According to ML-r²SCAN+U, a neutral missing Fe atom in Fe2In2O7 (Fd-3m) (Fe-rich limit) has a Δμ_tot of -4.90 Bohr magnetons.
At the ML-r²SCAN+rVV10 level, a neutral Rb vacancy in RbTiVS4 (Cm) (Rb-rich) shows a Δμ_tot of 0.35 Bohr magnetons.
At the ML-r2SCAN level, a neutral missing S atom in ordered Mg0.25Zn0.75S (P-43m) (S-rich limit) shows a Δμ_tot of 0.00 Bohr magnetons.
According to ML-r2SCAN, a neutral missing La atom in Al3La5Sc2 (Cmcm) (La-rich limit) has a Δμ_tot of -0.02 Bohr magnetons.